Output of a DFT surrogate for possibly hypothetical materials (not first-principles results)

| formula | space group | case | functional | result |
|---|---|---|---|---|
| Na6Np2Sc3Al3O17 | R-3 | temperature: 300 | ML-r²SCAN | average lattice thermal conductivity κL at 300 K without isotope scattering (Boltzmann transport equation, r2SCAN) 3.4 W m⁻¹ K⁻¹ |
| LaTi6Au3O15 | No. 11 | at T = 300 K | ML-r2SCAN+U | isotopically pure κph 2.77 W m⁻¹ K⁻¹ |
| MgAs2O2F8 | C2/m | at 300 K | ML-r2SCAN+rVV10 | isotopically pure κph 2.51 W m⁻¹ K⁻¹ |
| Ba5Sb3F | No. 140 | at T = 300 K | ML-r2SCAN+rVV10 | isotopically pure κph 0.57 W m⁻¹ K⁻¹ |
| BeSiAsP | No. 9 | temperature: 300 | ML-r²SCAN | average lattice thermal conductivity κL at 300 K without isotope scattering (Boltzmann transport equation, r2SCAN) 86 W m⁻¹ K⁻¹ |
| Lu3ScO6 | No. 148 | - | ML-r2SCAN+rVV10 | average lattice thermal conductivity κL at 300 K without isotope scattering (Boltzmann transport equation, r2SCAN) 13.8 W m⁻¹ K⁻¹ |
| K2Rb5Be2AuO6 | No. 2 | at T = 300 K | ML-r²SCAN | isotopically pure κph 0.74 W m⁻¹ K⁻¹ |
| NaAlTe2 | I-42d | - | ML-r²SCAN | average lattice thermal conductivity κL at 300 K without isotope scattering (Boltzmann transport equation, r2SCAN) 0.90 W m⁻¹ K⁻¹ |
| Tl2Ni4S5O20 | No. 10 | at T = 300 K | ML-r2SCAN+U | isotopically pure κph 1.19 W m⁻¹ K⁻¹ |
| NiCaLaAsO6 | Pc | - | ML-r2SCAN+rVV10 | average lattice thermal conductivity κL at 300 K without isotope scattering (Boltzmann transport equation, r2SCAN) 3.9 W m⁻¹ K⁻¹ |
| Sr4ScHO5 | No. 166 | at T = 300 K | ML-r²SCAN | isotopically pure κph 4.4 W m⁻¹ K⁻¹ |
| RbLaHgSe3 | No. 63 | - | ML-r2SCAN+rVV10 | average lattice thermal conductivity κL at 300 K without isotope scattering (Boltzmann transport equation, r2SCAN) 0.76 W m⁻¹ K⁻¹ |